glassy WO3–SiO2 (91 mol% WO3, 9 mol% SiO2)
functional: ML-r²SCAN+rVV10
remark: a learned potential made the glass
energy of formation from the elements: -2.26 eV/atom

CdSiN2 (I-42d), (101) surface, from the bulk band edges
functional: ML-DFT-HSE06
IP: 5.21 eV